Estimates, from a fitted model

Columns: ML-estimated formation enthalpy [eV/atom]; ML-estimated thermal conductivity [W/(cm K)]; ML-estimated shear modulus [GPa]; ML-estimated bulk modulus K [GPa]
Sr2V2Fe4O13 is -2.31 0.0277 40.0 90
CeSnS4 is -1.33 0.0117 25.3 52
AsF3 is -2.19 0.0129 7.0 9
DyO3Rh is -2.50 0.0445 83 200
Cd2RhBr7 is -0.84 0.0078 9.9 21
V11Rh is -0.13 0.238 58 180
F2Zn11 is -0.57 0.224 36.8 71
La2Pt17 is -0.37 0.262 67 210
SnAg2CoS4 is -0.40 0.0093 18.7 55
Li8SiS6 is -1.42 0.0279 23.6 41
Cs16Sb16As9 is -0.48 0.0065 7.4 13
SbF5 is -2.26 0.0257 14.5 14
P2I15 is -0.06 0.0076 4.54 8
Ag3Ge is 0.03 0.476 28.1 100
TeAsH9C3OF4 is -0.78 0.0106 5.4 11
BiSeCl (No. 62) is -0.66 0.0092 12.5 30
Zn2SiGe4N4O6 is -1.40 0.066 57 110
LaP3 is -0.95 0.0252 34.8 63
CaB2 is -0.39 0.53 92 120
Mn2Si is -0.33 0.092 96 150
Mo0.7In1.3 (Pmma) is 0.04 0.056 52 100
MgOs is 0.02 0.349 77 150
As2Au is -0.02 0.150 35.7 100
MgN2 is -0.31 0.136 42.4 90